Formula; Symmetry; System; Functional; Result
Rb2NiCl4; I4/mmm; (110) surface, from the bulk band edges; ML-HSE06; IP 7.75 eV
CsKNaBAs2; P21, monoclinic; -; ML-r²SCAN and r²SCAN+rVV10; ε(0) 8.2